Wherever a method is named below, the value is a machine-learned estimate of what it would give, not a calculation or measurement. Some random noise has been added.

Applied to a defect pair in rhombohedral LaAlO3 with an extra S atom between lattice sites next to a single As atom replacing O, ML-predicted HSE06 gives the complex binding energy (sum of the two neutral formation energies minus that of the neutral pair) as 1.67 eV.
We report the ML-predicted HSE06 binding energy (separated minus paired, all defects neutral) for a complex of Mn on the Cu sublattice and a vacancy left by a missing O atom at nearest-neighbour separation in cuprite Cu2O as 0.76 eV.
What does ML-predicted r2SCAN give for the separation energy per unit area (after relaxation, impurity kept on the side that minimizes the energy) of Ti-ended 211 MAX-type Ti2GaC(0001) covered first with Cl impurities at 8.8e14 cm⁻² and then with Mg(0001) (remark: not checked against measurements)? 0.02 J/m2.
ML-predicted HSE06 puts the sequential binding energy (energy with which the preformed neutral cluster holds one further neutral interstitial) for an extra Sc atom between lattice sites held at a complex of one vacancy and three Sn on adjoining lattice sites in Si at about 1.9 eV.
The relaxed work of adhesion that ML-predicted r2SCAN assigns to an overlayer of Mo(110) on SiO2(0001) (quartz structure) with 1 ML of H at the buried interface (remark: not checked against measurements) is 0.0 J/m2.
